Rough figures, taken from calculations and perturbed at random.

Approximate HSE06 hybrid DFT puts the binding energy (positive if they attract) (F_O(+1) + O_i(0) → F_O–O_i(+1)) for a F-on-O substitution neighboring an O self-interstitial (F_{O}–O_{i}) in hexagonal La2O3 (P-3m1, no. 164) (remark: the host may rearrange around F_O–O_i(+1)) at about 0.0 eV.
Within the approximate HSE06 hybrid DFT approximation, the binding energy (positive if they attract) (La_Al(0) + Ti_Al(-1) → La_Al–Ti_Al(-1)) for a La-on-Al substitution neighboring a Ti-on-Al substitution (La_{Al}–Ti_{Al}) in α-Al2O3 (R-3c, no. 167) takes the value about 0.25 eV.
In approximate HSE06 hybrid DFT, the binding energy (positive if they attract) (Fermi level at the valence band's top) associated with Bi on a lattice site neighboring a C interstitial defect (Bi_{Si}–C_{i}) in diamond cubic Si (Fd-3m, no. 227) is 0.46 eV.
Approximate HSE06 hybrid DFT predicts the binding energy (positive if they attract) (Al_Ti(0) + Nb_Ti(+1) → Al_Ti–Nb_Ti(+1)) for Al on Ti's site next to Nb on Ti's site in rutile TiO2 (P42/mnm) (remark: sensitive to the host's soft mode) to be 0.47 eV.
Property: binding energy (positive if they attract) (Fermi level at mid-gap); system: Nb on Zr's site next to Si on Zr's site in monoclinic ZrO2 (P21/c); approximate HSE06 hybrid DFT value: about 0.30 eV.
The approximate r2SCAN meta-GGA number for the binding energy (positive if they attract) (Nb_Sn(+1) + Zn_Sn(-1) → Nb_Sn–Zn_Sn(0)) of a Nb-on-Sn substitution neighboring a Zn-on-Sn substitution (Nb_{Sn}–Zn_{Sn}) in rutile SnO2 (P4_2/mnm, no. 136) is 0.89 eV.
For reference, the approximate HSE06 hybrid DFT binding energy (positive if they attract) (Fermi level at mid-gap) for a Ga-on-Zn substitution neighboring a Sn-on-Zn substitution (Ga_{Zn}–Sn_{Zn}) in wurtzite ZnO (P6_3mc, no. 186) is -0.87 eV.
Property: binding energy (positive if they attract) (Ga_Hf(-1) + Sr_Hf(-2) → Ga_Hf–Sr_Hf(-3)); system: Ga on Hf's site next to Sr on Hf's site in HfZrO4 (Pc, an ordered alloy); approximate PBE0 value: about -0.10 eV.
The short answer is that the approximate HSE06 hybrid DFT binding energy (positive if they attract) (Fermi level at the valence band's top) for Ga on Ge's site next to Sb on Ge's site in diamond-cubic Ge (Fd-3m) is 0.28 eV.
Here the binding energy (positive if they attract) (Fermi level at the host's own trapped hole's level) for a F-on-O substitution neighboring a Sc-site vacancy (F_{O}–V_{Sc}) in cubic Sc2O3 (remark: the host may rearrange around F_O–v_Sc(+2); the host may rearrange around v_Sc(+2); a lower state of v_Sc(+2) may be missing) is given by approximate HSE06 hybrid DFT as about 0.35 eV.
